Properties predicted by machine learning for known or invented materials:

## Cu2VTe2 [R-3m]
ML-hybrid DFT (HSE06) results
predicted band gap: 1.26 eV

## amorphous TiO2-SrO-Al2O3-SiO2 (molar ratio 71:18.3:7.5:3.2)
ML-r2SCAN with HSE06's shift results
remark: a learned potential made the glass; this method failed a lab check
predicted Tauc gap: 4.26 eV

## Cr3Si/InAlP2(110) interface
ML-DFT (r2SCAN) results
interface energy: 1.96 J/m²

## amorphous Te50Sb32Si18
ML-r2SCAN+rVV10 results
remark: a learned potential made the glass
density: 5.20 g/cm³

## amorphous Pd62B31Hf7
ML-DFT (r2SCAN) results
remark: a learned potential made the glass
formation energy: -0.27 eV/atom

## ZrTaN(001) slab [#129]
ML-DFT (r2SCAN) results
work function: 2.83 eV

## Dy0.6Si0.4O1.7/InSb heterojunction
ML-r2SCAN with hybrid band edges results
remark: a learned potential made the glass; this method failed a lab check; 4f levels left out
electron barrier: 3.72 eV

## La2CuNiO6 [#148]
ML-r2SCAN+U results
predicted band gap: 0.00 eV

## monolayer PtSe2 on PtTe
ML-r2SCAN+rVV10 results
unrelaxed work of separation: 0.35 J/m²

## SrIr2Ga2 [#129]
ML-DFT (r2SCAN) results
formation energy: -0.62 eV/atom

## monolayer MoSi2N4 in contact with Al(111)
ML-r2SCAN+rVV10 with HSE06 band edges results
remark: this method failed a lab check
electron barrier: 0.24 eV

## silicon disulfide [#72], substitutional N on the S site
ML-r2SCAN+rVV10 with HSE06 band edges results
remark: further charges may be stable
transition level above valence band (0/-1): 1.46 eV

## BaCd2O3 [#149]
ML-DFT (r2SCAN) results
remark: without LO-TO splitting
highest zone-center phonon: 515 cm-1

## monolayer α-In2Se3 (tetrahedral In down) in contact with TiC(100)
ML-r2SCAN+rVV10 results
unrelaxed work of separation: 0.34 J/m²

## BaGe(SO4)2(11-20) slab [#166], from the bulk band edges
ML-hybrid DFT (HSE06) results
ionization potential: 7.52 eV

## Ca4SnSe2S3(10-17) slab [#166]
ML-DFT (r2SCAN) results
ionization potential: 4.41 eV

## ScV2Ca3 [#65]
ML-DFT (r2SCAN) results
formation energy: 0.19 eV/atom

## Bi2MoO6 [Aea2], interstitial H
an ML model of the study of a defect (r2SCAN, against HSE06's band edges, with one trapped carrier's self-interaction removed) results
remark: further charges may be stable
defect's formation energy in mid-gap, under the growth that favours it: -0.23 eV

## GdDyC4 [#65], neutral vacancy on the Gd sublattice, Gd-rich regime
ML-DFT (r2SCAN) results
formation energy: 4.29 eV

## CsRbSn2I6 [#11]
ML-r2SCAN+rVV10 results
remark: without LO-TO splitting
highest zone-center phonon: 141 cm-1

## amorphous SiO2/HfO2 with an oxide layer of Tl, at 3.6×10¹⁴ cations/cm²
ML-DFT (r2SCAN) results
remark: a learned potential made the glass; this method failed a lab check; the HfO2 is largely crystalline
threshold shift: -1.157 V

## Hf5Se4(103) slab [#87]
ML-RPBE results
adsorption energy of OH by RPBE: -1.40 eV

## LaRh2As2 [I4/mmm]
ML-DFT (r2SCAN) results
resistivity at 300 K: 66 μΩ cm

## Ca2Y3Al2Ga3Re12Mo8(131) slab [#38]
ML-DFT (r2SCAN) results
surface energy: 2.22 J/m2